Estimates, from a fitted model

For each compound: ML-estimated fundamental gap [eV]; ML-estimated Debye characteristic temperature [kelvin]; ML-estimated Young's modulus [GPa]; ML-estimated average volume per atom [Å³]
NRb6BO6 | 2.57 187 23.5 20.6
GeTe5Cu7I | 0.94 203 55 23.3
Na0.32Sb0.12Bi1.88Te3 | 0.25 153 45.1 33.2
CdGaCuTe3 | 1.33 195 53 29.0
Tb3CoS3O3 | 1.45 323 123 16.66
Ca0.03Pb0.97S | 0.48 193 74 26.1
RhLuSe3 (space group Pnma) | 0.65 237 100 20.5
InLaBa2Te5 | 1.43 168 42.6 36.4